PbTe(100) with a KI(100) overlayer / ML-r2SCAN+rVV10 (remark: this method failed a lab check) / ideal work of separation: 0.32 J/m2